Estimates for ideal, clean interfaces

film of LaMg(100) (Pm$\bar{3}$m) on Pt$_3$Ge(101) (I4/mcm) by ML-estimated r²SCAN+rVV10 -> W$_{sep}$ 3.7 J m⁻²
Ca(111) in contact with SrMoO$_3$(110) by ML-estimated r²SCAN+rVV10 (remark: this method has passed no lab check, and failed one on pairs that react) -> W$_{sep}$ 1.9 J m⁻²
film of Hf(10$\bar{1}$0) (P6$_3$/mmc) on HgF$_2$(100) (Fm$\bar{3}$m) by ML-estimated r²SCAN+rVV10 (remark: this method failed a lab check: work of separation) -> W$_{sep}$ 5.8 J m⁻²
film of Nb$_3$Au(110) (Pm$\bar{3}$n) on InP(110) (F$\bar{4}$3m) by ML-estimated r²SCAN+rVV10 (remark: this method failed a lab check: work of separation) -> W$_{sep}$ 3.2 J m⁻²
film of BaCu$_2$O$_2$(001) (I4$_1$/amd) on Sr$_3$Sn$_2$O$_7$(100) (Cmcm) by ML-estimated r²SCAN+rVV10 -> W$_{sep}$ 1.8 J m⁻²
Zr(0001) on RuO2(101) (rutile structure) by ML-estimated r²SCAN+rVV10 (remark: this method has passed no lab check, and failed one on pairs that react) -> W$_{sep}$ 6 J m⁻²
film of Ag(111) (Fm$\bar{3}$m) on Hf$_3$AlN(001) (Cmcm) by ML-estimated r²SCAN+rVV10 -> W$_{sep}$ 2.5 J m⁻²
film of Sc$_3$InN(110) (Pm$\bar{3}$m) on Li(100) (Im$\bar{3}$m) by ML-estimated r²SCAN+rVV10 -> W$_{sep}$ 1.6 J m⁻²
film of V$_2$GaC(0001) (P6$_3$/mmc) on Sr$_2$Nb$_5$O$_9$(001) (P4/mmm) by ML-estimated r²SCAN+rVV10 -> W$_{sep}$ 2.3 J m⁻²
film of InP(110) (F$\bar{4}$3m) on CdGeAs$_2$(101) (I$\bar{4}$2d) by ML-estimated r²SCAN+rVV10 -> W$_{sep}$ 0.8 J m⁻²
Pm-3m ZrRu(110) on P63/mmc MoS2(0001) by ML-estimated r²SCAN+rVV10 (remark: this method failed a lab check: work of separation) -> W$_{sep}$ 1.6 J m⁻²
film of HfH$_2$(101) (I4/mmm) on ZnAl$_2$Te$_4$(100) (I$\bar{4}$) by ML-estimated r²SCAN+rVV10 (remark: this method failed a lab check: work of separation) -> W$_{sep}$ 0.6 J m⁻²
film of HfZrO$_4$(102) (P2$_1$) [ferroelectric hafnia (210)] on SnSe(100) (Pnma) by ML-estimated r²SCAN+rVV10 -> W$_{sep}$ 0.7 J m⁻²
Be(0001) on TiO2(110) (brookite structure) by ML-estimated r²SCAN+rVV10 (remark: this method failed a lab check: a work of adhesion's change between two substrates) -> W$_{sep}$ 0.9 J m⁻²
Pm-3m NiAl(110) on Pm-3m Ca3SnO(110) by ML-estimated r²SCAN+rVV10 (remark: this method failed a lab check: work of separation) -> W$_{sep}$ 1.3 J m⁻²
film of TiTc(100) (Pm$\bar{3}$m) on Zr$_3$GeO$_8$(001) (I$\bar{4}$2m) by ML-estimated r²SCAN+rVV10 (remark: this method failed a lab check: work of separation) -> W$_{sep}$ 2.8 J m⁻²
film of HoMg(100) (Pm$\bar{3}$m) on CaF$_2$(110) (Fm$\bar{3}$m) by ML-estimated r²SCAN+rVV10 (remark: this method failed a lab check: work of separation) -> W$_{sep}$ 1.2 J m⁻²
film of V$_2$AlC(0001) (P6$_3$/mmc) on MnIr(110) (P4/mmm) by ML-estimated r²SCAN+rVV10 -> W$_{sep}$ 5.3 J m⁻²
NiAl(110) in contact with SrF$_2$(111) by ML-estimated r²SCAN+rVV10 (remark: this method failed a lab check: a work of adhesion's change between two substrates) -> W$_{sep}$ 0.5 J m⁻²
film of Hf$_5$Si$_3$(10$\bar{1}$0) (P6$_3$/mcm) on Ru$_7$B$_3$(11$\bar{2}$0) (P6$_3$mc) by ML-estimated r²SCAN+rVV10 -> W$_{sep}$ 5.5 J m⁻²
film of PdGe(101) (Pnma) on CdSe(10$\bar{1}$0) (P6$_3$mc) by ML-estimated r²SCAN+rVV10 (remark: this method failed a lab check: work of separation) -> W$_{sep}$ 1.1 J m⁻²
Pmn21 Cu2MgSiS4(010) on F-43m CdSe(110) by ML-estimated r²SCAN+rVV10 -> W$_{sep}$ 0.5 J m⁻²
Fm-3m Ca(110) on Fm-3m Mg2Ge(110) by ML-estimated r²SCAN+rVV10 (remark: this method failed a lab check: work of separation) -> W$_{sep}$ 1.3 J m⁻²
Pd(001) in contact with CoSi$_2$(111) by ML-estimated r²SCAN+rVV10 (remark: this method has passed no lab check, and failed one on pairs that react) -> W$_{sep}$ 4.2 J m⁻²
Ce(111) on SnO2(101) (rutile structure) by ML-estimated r²SCAN+rVV10 (remark: this method failed a lab check: a work of adhesion's change between two substrates) -> W$_{sep}$ 5.9 J m⁻²
Zr(0001) in contact with Al$_2$SiO$_5$(001) by ML-estimated r²SCAN+rVV10 (remark: this method failed a lab check: a work of adhesion's change between two substrates) -> W$_{sep}$ 2 J m⁻²
film of Mg(10$\bar{1}$1) (P6$_3$/mmc) on NbAs(103) (I4$_1$md) by ML-estimated r²SCAN+rVV10 -> W$_{sep}$ 1.9 J m⁻²
film of NdCd(110) (Pm$\bar{3}$m) on GaP(110) (F$\bar{4}$3m) by ML-estimated r²SCAN+rVV10 (remark: this method failed a lab check: work of separation) -> W$_{sep}$ 2 J m⁻²
film of Pd$_3$B(010) (Pnma) on ZnS(110) (F$\bar{4}$3m) by ML-estimated r²SCAN+rVV10 (remark: this method failed a lab check: work of separation) -> W$_{sep}$ 1.2 J m⁻²
F-43m BAs(110) on Fmmm Cs2P3(001) by ML-estimated r²SCAN+rVV10 -> W$_{sep}$ 0.3 J m⁻²
Fm-3m Rh(110) on I41/a SrZnF4(101) by ML-estimated r²SCAN+rVV10 (remark: this method failed a lab check: work of separation) -> W$_{sep}$ 1.2 J m⁻²
film of PdSb$_2$(111) (Pa$\bar{3}$) on TbMg(111) (Pm$\bar{3}$m) by ML-estimated r²SCAN+rVV10 -> W$_{sep}$ 2.9 J m⁻²